Surrogate-model predictions

1. MoS2 (P63/mmc), mobile interstitial I in charge state -1, bulk 2H: ML-predicted r2SCAN energy barrier for diffusion (excluding formation) 1.04 eV
2. MgO (Fm-3m), scandium migration by the interstitial mechanism, rock-salt, charge +3: ML-predicted r2SCAN rate-limiting migration barrier 2.33 eV
3. bixbyite Sc2O3, I_O + V_O complex carrying total charge +1: ML-estimated HSE06 rate-limiting migration barrier 3.2 eV
4. zinc-blende GaP, Re on Ga moving with a neighbouring V_Ga carrying total charge -4: ML-estimated r2SCAN migration barrier 2.3 eV
5. h-BN (P63/mmc), Si_N substitution next to a Cu interstitial: surrogate HSE06 energy lowering upon pairing, Si_N(+1) + Cu_i(+1) → Si_N–Cu_i(+2) -0.04 eV
6. ordered crystalline GaInO₄Zn (P2/m, no. 10), interstitial vanadium diffusion, doubly positive: ML-r2SCAN meta-GGA migration barrier 1.09 eV
7. α-BeO, complex of As replacing an O atom and Li in place of one Be atom: ML-predicted HSE06 binding energy of the +4 complex 3.46 eV
8. bixbyite In2O3, Sc at a site normally held by In as a nearest neighbour of a single S atom replacing O: ML-HSE06 (remark: shallow levels aren't counted) +6/+4 transition level relative to the CBM (downward) 1.94 eV
9. tetragonal ZrO2, Te(O) diffusing via V(O) in the 0 charge state: surrogate r2SCAN energy barrier for diffusion (excluding formation) 3.37 eV
10. monoclinic HfO2, mobile interstitial Se in charge state +6: ML-r2SCAN migration barrier 2.75 eV
11. SiC, vacancy-assisted Zr on Si sites (with V_Si) in the -2 charge state, 4H: ML-estimated r2SCAN migration barrier 3.54 eV
12. β-Ga2O3 (C2/m), extra, interstitial H atom beside a Co interstitial: surrogate HSE06 binding energy (positive if they attract) (Co_i(+1) + H_i(+1) → Co_i–H_i(+2)) -0.24 eV
13. β-Si3N4 (P63/m), single Al atom replacing Si and a single Zr atom replacing Si side by side: ML-estimated HSE06 (remark: shallow levels aren't counted) (-2/-3) level measured from the valence band maximum 5.49 eV
14. 2H-WSe2, single Re atom replacing W as a nearest neighbour of Hf substituting for W: estimated HSE06 (remark: shallow levels aren't counted) CBM-referenced depth of ε(0/-1) 1.25 eV
15. α-Al2O3 (R-3c), nearest-neighbor pair of an extra, interstitial nickel atom and a Ge_Al substitution: estimated HSE06 (remark: shallow levels aren't counted) (-1/-3) level measured from the valence band maximum 7.46 eV
16. bixbyite Y2O3, interstitially diffusing Ga, q = -1: ML-HSE06 hopping barrier for long-range diffusion 1.01 eV